Estimates from a network trained on simulations for real and hypothetical materials

## t-ZrO2(100)/cubic SrZrO3(100) heterointerface
ML-r2SCAN+rVV10 with HSE06 band edges results
valence-band offset (film minus the substrate): -0.53 eV

## (11-20)-oriented TiVWCo9 surface [R3m, #160]
an ML model of the study of adsorption in HSE06+D4 (starting from r2SCAN's structures) results
ΔE_F* (HSE06+D4): -1.79 eV

## In0.875Ga0.125As/In0.625Al0.375As on CdSe(110)
ML-HSE06 + spin-orbit coupling results
remark: this method failed a lab check
valence-band offset (first layer minus the second layer): 0.12 eV

## Mg2Ni3Ga [Cmmm, #65]
ML-DFT (r2SCAN) results
predicted E_gap: 0.00 eV

## AlSb [F-43m, #216], Si_Al defect, in the growth that favours it most
ML-r2SCAN+rVV10 with HSE06 band edges results
remark: further charges may be stable
ΔH_f (E_F = E_VBM + E_g/2): 0.87 eV

## Immm K2PtS2(001) on I41/amd ThSiO4(100)
ML-r2SCAN+rVV10 results
remark: this method failed a lab check
ideal work of separation (W_sep): 0.40 J m⁻²

## amorphous SiO2/HfO2 gate stack with 75% Sn–25% Nd oxide dipole layer
ML-DFT (r2SCAN) results
remark: a learned potential made the glass; this method failed a lab check; the HfO2 is largely crystalline
V_th shift: -0.168 V

## (0001)-oriented Ba3Sn2SbO9 surface [P-3m1, #164]
ML-DFT (r2SCAN) results
E_surf: 0.73 J m⁻²

## amorphous Ga2O3-MgO-La2O3 (molar ratio 61:30.5:8.5)
ML-DFT (r2SCAN) results
remark: a learned potential made the glass
predicted electronic band gap taking tail states into account: 3.36 eV

## FrCuCoS2 [I-4m2, #119], Fr_Cu defect, in the growth that favours it most
ML-r2SCAN+rVV10 with HSE06 band edges results
remark: further charges may be stable
ΔH_f (E_F = E_VBM + E_g/2): 3.29 eV

## Y2In8Fe7Ni2Au [P4/nmm, #129]
ML-DFT (r2SCAN) results
predicted E_gap: 0.00 eV

## amorphous C41Ag38Al15O6 (mass density 2.955 g cm⁻³)
ML-r2SCAN+rVV10 results
remark: a learned potential made the glass
E-modulus: 206 GPa

## cubic Xe(100)/high-temperature hexagonal BaAl2O4(10-10) heterointerface, lattice match 2
ML-r2SCAN+rVV10 with HSE06 band edges results
valence-band offset (film minus the substrate): -0.94 eV

## film of ε-Ni3N(10-11) on H-phase Ti2AlN(0001)
ML-r2SCAN+rVV10 results
remark: this method failed a lab check
ideal work of separation (W_sep): 5.43 J m⁻²

## (1-10)-oriented Ca2MgW3N6 surface [P1, #1]
ML-r2SCAN+rVV10 results
valence band maximum below the vacuum level: 3.09 eV

## W [Im-3m], dilute Cr solute
ML-DFT (r2SCAN) results
solution energy relative to the elemental solute: 0.36 eV

## Sr4V7SbO24 [Pmma, #51]
ML-DFT (r2SCAN) results
remark: without LO-TO splitting
highest optical phonon frequency at Γ: 1015 cm⁻¹

## amorphous Ca2Y2O5 on single-layer MoSe2
ML-r2SCAN with hybrid band edges results
remark: a learned potential made the glass; this method failed a lab check
conduction-band offset (insulator minus the semiconductor): 2.99 eV

## orthorhombic K2PtS2(011)/cubic PbTiO3(110) heterointerface
ML-r2SCAN+rVV10 with HSE06 band edges results
valence-band offset (film minus the substrate): 1.57 eV

## (010)-oriented Na2Al2SnS6 surface [C2/m, #12]
ML-DFT (r2SCAN) results
E_surf: 0.41 J m⁻²

## MnAs2S6 [C2, #5]
ML-r2SCAN+rVV10 results
predicted E_gap: 0.78 eV

## Bi [R-3m, #166], dilute limit of Ru doping
ML-r2SCAN+rVV10 results
solution energy relative to the elemental solute: 2.42 eV

## SrHf0.5Ti0.5O3/PbTiO3 on BaSn0.5Ge0.5O3(001)
an ML model of a dielectric-dependent hybrid + spin-orbit coupling results
remark: this method failed a lab check
conduction-band offset (second layer minus the first layer): -0.99 eV

## Mn3Fe24Ir5 [P-6m2, #187]
ML-DFT (r2SCAN) results
bulk modulus: 171 GPa